Surrogate-model predictions

1. cubic BN, Si_B-Fe_i pair: ML-predicted HSE06 (remark: shallow levels aren't counted) transition level above valence band (+1/0) 4.24 eV
2. hexagonal La2O3, C_La-Cu_i pair: ML-predicted HSE06 (remark: shallow levels aren't counted) -4/-5 level relative to the VBM 5.02 eV
3. bixbyite In2O3, complex of Be on the In site and Be on the In site: estimated HSE06 (remark: shallow levels aren't counted) ε(-1/-2) − E_V 1.81 eV
4. alpha-quartz SiO2, nearest-neighbor pair of an extra, interstitial K atom and a F_i interstitial: estimated HSE06 (remark: shallow levels aren't counted) 0/-2 charge-state transition energy above the VBM 7.41 eV
5. HfO2 (Pca21), Al_Hf-Nb_Hf pair: surrogate HSE06 (remark: shallow levels aren't counted) transition level above valence band (+2/+1) 0.39 eV
6. wurtzite ZnO, V_Zn defect paired with C substituting for O at nearest-neighbour distance: ML-estimated HSE06 (remark: shallow levels aren't counted) 0/-2 charge-state transition energy above the VBM 2.51 eV
7. HfZrO4 (Pc), As_Zr-O_i complex, an ordered alloy: ML-HSE06 (remark: shallow levels aren't counted) position of the +1/-1 level above the VBM 2.07 eV
8. β-Ga2O3, Ba_Ga substitution beside arsenic in place of one gallium atom: ML-estimated HSE06 (remark: shallow levels aren't counted) +1/-1 ionization level above the VBM 3.27 eV
9. cubic Y2O3, Cl_i-Na_i complex: ML-predicted HSE06 (remark: shallow levels aren't counted) energy of the +2/+1 transition above the valence band top 1.8 eV
10. hafnon, HfSiO4, one F atom in an interstitial position in the first coordination shell of Si substituting for Hf: estimated HSE06 (remark: shallow levels aren't counted) thermodynamic +2/+1 level above the valence band 0.06 eV
11. zinc-blende CdTe, one As atom in place of a host Cd atom as a nearest neighbour of Sb on the Cd sublattice: estimated HSE06 (remark: shallow levels aren't counted) (+2/0) level measured from the valence band maximum 0.89 eV
12. 2H-MoS2 (P63/mmc), nearest-neighbour configuration of the Ni-on-Mo substitution and W substituting for Mo: ML-HSE06 (remark: shallow levels aren't counted) -2/-3 charge-state transition energy above the VBM 1.4 eV
13. rock-salt MgO, 1NN complex of one K atom in an interstitial position with Nb on the Mg sublattice: surrogate HSE06 (remark: shallow levels aren't counted) +4/+3 level relative to the VBM 2.12 eV
14. 4H-SiC, interstitial fluorine beside a Cr_Si substitution: surrogate HSE06 (remark: shallow levels aren't counted) ε(-1/-2) referenced to the valence band edge 2.87 eV
15. zinc-blende InP, Zn-on-In substitution and the K-on-In substitution on neighbouring sites: estimated HSE06 (remark: shallow levels aren't counted) ε(+1/-1) above the valence band maximum 0.23 eV
16. Cu2O (Pn-3m), complex of the Co_i defect and the S_O substitutional defect at nearest-neighbour separation: ML-estimated HSE06 (remark: shallow levels aren't counted) ε(+2/+1) above the valence band maximum 0.49 eV
17. rhombohedral LaAlO3, substitutional manganese on the aluminum sublattice next to interstitial carbon: surrogate HSE06 (remark: shallow levels aren't counted) transition level above valence band (-1/-2) 4.01 eV
18. cubic Sc2O3 (Ia-3), substitutional Si on the O site with In at a site normally held by Sc as its nearest neighbour: surrogate HSE06 (remark: shallow levels aren't counted) 0/-1 level relative to the VBM 3.5 eV
19. β-Si3N4, Re_Si-Si_N complex: estimated HSE06 (remark: shallow levels aren't counted) transition level above valence band (-3/-4) 5.72 eV
20. monoclinic ZrO2, Be_Zr-Nb_Zr pair: surrogate HSE06 (remark: shallow levels aren't counted) thermodynamic -2/-3 level above the valence band 4.79 eV
21. theta-Al2O3, interstitial N next to interstitial Na: estimated HSE06 (remark: shallow levels aren't counted) +1/0 level, VBM-referenced 2.28 eV
22. silicon, first-neighbour pair formed by interstitial K and C at a site normally held by Si: estimated HSE06 (remark: shallow levels aren't counted) transition level above valence band (+1/-1) 1.1 eV
23. CaF2 (Fm-3m), P_Ca-Ta_Ca pair: ML-HSE06 (remark: shallow levels aren't counted) -3/-4 ionization level above the VBM 9.03 eV
24. zinc-blende AlAs (F-43m), O on the As site paired with Se on the As site: ML-predicted HSE06 (remark: shallow levels aren't counted) +2/0 level, VBM-referenced 0.86 eV
25. crystalline InGaZnO4, with Ga and Zn ordered in rows, substitutional tantalum on the gallium sublattice beside substitutional rhenium on the zinc sublattice: ML-estimated HSE06 (remark: shallow levels aren't counted) ε(+3/+2) above the valence band maximum 2.79 eV
26. zinc-blende GaAs, complex of Se substituting for As and Nb substituting for Ga at nearest-neighbour separation: ML-estimated HSE06 (remark: shallow levels aren't counted) ε(+2/+1) above the valence band maximum 0.16 eV
27. C (Fd-3m), substitutional Cd on the C site and As at a site normally held by C side by side: estimated HSE06 (remark: shallow levels aren't counted) E(+1/0) − E_VBM 1.82 eV
28. rutile (TiO2), Sn occupying one Ti site next to In at a site normally held by Ti: ML-HSE06 (remark: shallow levels aren't counted) transition level above valence band (+1/0) 0.3 eV
29. zinc-blende SiGe, As occupying one Si site paired with N occupying one Si site at nearest-neighbour distance, an ordered alloy: ML-estimated HSE06 (remark: shallow levels aren't counted) +1/0 ionization level above the VBM 0.36 eV
30. wurtzite GaN, Mo at a Ga site next to an extra, interstitial Co atom: ML-HSE06 (remark: shallow levels aren't counted) transition level above valence band (+2/+1) 1.79 eV
31. Ge, Li interstitial neighboring substitutional vanadium: surrogate hybrid DFT (HSE06) (remark: shallow levels aren't counted) E(+2/0) - E_VBM 0.07 eV
32. wurtzite AlN, Hf on Al's site next to Mo on Al's site: ML-estimated HSE06 (remark: shallow levels aren't counted) thermodynamic charge transition level (-1/-2) from the valence band 5.38 eV